Rough figures, taken from calculations and perturbed at random

[approximate HSE06] cubic diamond (C), nearest-neighbor pair of P in place of one C atom and Al replacing a C atom: transition level above valence band (+1/0) = 0.44 eV
[approximate HSE06] sapphire (Al2O3), substitutional Ca on the Al sublattice next to Ge on the Al site: ε(+2/+1) − E_V = 0.35 eV
[approximate HSE06] hexagonal GaN, As atom occupying a N site: location of ε(+1/0) above the valence band edge = 0.57 eV
[approximate HSE06] diamond cubic Si [Fd-3m], Sb on Si's site next to interstitial Cl (remark: Sb_Si–Cl_i(+2) is lower with its parts further apart): (+2/0) level measured from the valence band maximum = 1.08 eV
[approximate HSE06] baddeleyite (ZrO2), complex of Ca substituting for Zr and Hf on the Zr sublattice at nearest-neighbour separation (remark: the host may rearrange around Ca_Zr–Hf_Zr(0)): thermodynamic 0/-2 level above the valence band = 1.2 eV
[approximate HSE06] cubic Y2O3 [Ia-3], Si at a site normally held by Y and Si on the Y sublattice side by side: transition level above valence band (+3/+2) = 0.28 eV
[approximate HSE06] wurtzite AlN, lithium on the aluminum site next to lithium in place of one aluminum atom (remark: Li_Al–Li_Al can rearrange into a lower defect): ε(-2/-3) − E_V = 2.46 eV
[approximate HSE06] zinc-blende GaP, single Ga vacancy paired with the Zn_Ga substitutional defect at nearest-neighbour distance (remark: Zn_Ga–v_Ga(-1) can rearrange into a lower defect; the host may rearrange around Zn_Ga–v_Ga(-1); the host may rearrange around Zn_Ga–v_Ga(-2); Zn_Ga–v_Ga can rearrange into a lower defect): -1/-2 charge-state transition energy above the VBM = 0.96 eV